Q: What does ML-HSE06 give for Rb3Lu(IO3)6 (P-1)?
A: The electronic contribution to the dielectric constant is 3.3.

Q: What does ML-r²SCAN give for CdHfSiO5 (C2/c, no. 15)?
A: The electronic contribution to the dielectric constant is 3.7.